ML-r2SCAN shifted to the HSE06 gap gives tetragonal barium neodymium palladium oxide (BaNd₂PdO₅) (P4/mbm) an onset of direct absorption at 1 per μm of 4.30 eV.
ML-r2SCAN gives monoclinic Lu₂Se₃O₁₂ (P2/c) a distance to the next conduction band of 0.48 eV.
ML-r2SCAN predicts that rhombohedral niobium zirconium oxide (NbZr₃O₁₁) (R3m) has a volume of 14.3 Å³/atom.
ML-r2SCAN predicts that Ac2Pd2In (P4/mbm) has a resistivity times mean free path along worst axis of 21.3 ×10⁻¹⁶ Ω m².
ML-r2SCAN gives YB5O9 (P21/c) a vibrational free energy (200 K) of 117.2 meV/atom.
ML-r2SCAN gives rhombohedral HfNbAs₃O₁₂ (R3c) a largest shear thickness coupling k2 of 0.4 %.
ML-r2SCAN+U gives Ba5Li2Ho8NiPt4O24 (Cm) a highest phonon frequency of 740 cm-1.
ML-r2SCAN predicts that orthorhombic calcium silver arsenide (CaAgAs) (Pnma) (T/K = 300) has a lattice thermal conductivity of 1.28 W/(m K).
ML-r2SCAN+rVV10 gives GeAsSeS glass (atomic ratio Ge:As:Se:S = 24:12:57:7) (remark: a learned potential made the glass) a mean bond length of 2.379 Å.
ML-r2SCAN predicts that monoclinic Hf₄Si₂Ni₃Ge₃W₄ (C2/m) has a spin polarisation of current of 2 %.
ML-PBEsol gives Ti3OsB4 (Pmmm) a lead of parallel spins over the best other order of -2 meV per magnetic atom.
ML-r2SCAN+rVV10 shifted to the HSE06 gap predicts that monoclinic TcK₂I₂Cl₄ (C2/m) has an estimated onset above band gap of 0.144 eV.